# Properties predicted by machine learning for possibly hypothetical materials

| Formula | Symmetry | Method | Volume-normalized absorption cross section of a small nanosphere in water (400–700 nm) [μm²/μm³] |
|---|---|---|---|
| CaAl4Sc5 | Pm | ML-DFT (r2SCAN) | 18.4 |
| InAgPdSr | R3m | ML-DFT (r2SCAN) | 42.0 |
| Sr2Cu3ZnSn4 | P-4m2 | ML-DFT (r2SCAN) | 17.7 |
| Ga2Co3CuRu3 | P4/mmm | ML-DFT (r2SCAN) | 12.8 |